## PdS (101)/Ar (110) heterointerface
ML-r²SCAN+rVV10 with HSE06 band edges results
valence band offset ΔE_v (positive if lower in Ar): 5.05 eV